formula; theory; shortest distance across [Å]
film of tetragonal CuAl2(211) on monoclinic Pd7Se2(10-1); ML-r2SCAN+rVV10; 2.37
film of Heusler Co2FeGa(100) on tetragonal SrHBr(001); ML-r2SCAN+rVV10; 2.58